# Properties predicted by machine learning for possibly hypothetical materials

Si0.82Ca0.18O0.95N0.58 glass by ML-r2SCAN with HSE06's shift (remark: a learned potential made the glass; this method failed a lab check) => predicted Tauc gap 5.4 eV
BaBi6Te10 (R-3m, No. 166) by ML-DFT-HSE06 => predicted electronic band gap 0.9 eV
SrCa2Mg4Ti4 (Pmm2, No. 25) by ML-DFT-r2SCAN => ΔHf 0.1 eV atom⁻¹
In8TcAs7S32 (I-4, No. 82), Sb_As by ML-DFT-HSE06 (remark: further charges may be stable) => trap level Et − Ev (+/0) 0.4 eV
Er5Si3/silicon(100) Schottky contact, with P segregated at the interface by ML-r2SCAN with HSE06 band edges (remark: this method failed a lab check; 4f levels left out) => n-type Schottky barrier 0.2 eV
Ni3Ge/zinc oxide (10-10) Schottky contact by ML-r2SCAN with HSE06 band edges (remark: this method failed a lab check) => n-type Schottky barrier 0.1 eV
In0.625Ga0.375P/In0.5625Al0.4375As0.75P0.25 on InAs(001) by ML-HSE06 with spin–orbit coupling (remark: this method failed a lab check) => valence band step from In0.5625Al0.4375As0.75P0.25 to In0.625Ga0.375P 0.1 eV
Nb5V2Mo5 (C2/m), (510) surface by ML-DFT-r2SCAN => surface formation energy 2.6 J/m2
Ba3CoNiTe3PtRh (P6_3mc, No. 186) by ML-DFT-r2SCAN => predicted electronic band gap 0.0 eV
CsGe2Br5 (P1, No. 1) by ML-r2SCAN and r2SCAN+rVV10 => electronic part of the relative permittivity (εel) 4.5
body-centered cubic niobium metal, Ag at infinite dilution by ML-DFT-r2SCAN => solution energy relative to the elemental solute 0.7 eV
chromous phosphate (P2_1/c, No. 14) by ML-r2SCAN+U => bulk elastic modulus 86 GPa
Al0.8125Ga0.1875As/Al0.4375Ga0.5625As heterojunction on a (110) Si substrate by ML-HSE06 with spin–orbit coupling (remark: this method failed a lab check) => valence band step from Al0.4375Ga0.5625As to Al0.8125Ga0.1875As -0.2 eV
Zn3Ga3Pt2Au (P-31m, No. 162), V_Zn⁰, Zn-rich by ML-DFT-r2SCAN => formation energy 0.5 eV
Ge64Se17S19 glass (at.%) by ML-r2SCAN+rVV10 (remark: a learned potential made the glass) => volumetric mass density 4.5 g/cm³
α-strontium dibromide, (111) face by ML-DFT-r2SCAN => surface formation energy 0.2 J/m2
(Ge,Ca)Ox-inserted amorphous SiO2/HfO2 (inserted cations: 75% Ge, 25% Ca) by ML-DFT-r2SCAN (remark: a learned potential made the glass; this method failed a lab check; the HfO2 is largely crystalline) => ΔVth -0.30 V
Sr3Au3Ge2TaO14 (Fdd2, No. 43) by ML-DFT-r2SCAN => low-frequency dielectric constant 12
Au2GeMoO6 (P3, No. 143) by ML-DFT-r2SCAN => ΔHf -1.3 eV atom⁻¹
amorphous Y42Nb27La22Al9 oxide by ML-r2SCAN with HSE06's shift (remark: a learned potential made the glass; this method failed a lab check) => predicted Tauc gap 4.6 eV
Sc9Tl3S10O5 (P2_1/m, No. 11) by ML-DFT-HSE06 => electronic part of the relative permittivity (εel) 6.0
Sr3O2I2 (Cmcm) by ML-r2SCAN+rVV10 => bulk elastic modulus 33 GPa
cadmium(0001)/bismuth oxychloride monolayer by ML-r2SCAN+rVV10 with HSE06 band edges (remark: this method failed a lab check) => n-type Schottky barrier -0.4 eV
O28H16Au2FeN12 (P-1, No. 2), V_H by ML-r2SCAN+rVV10 with HSE06 band edges (remark: further charges may be stable) => trap level Et − Ev (+/0) 0.5 eV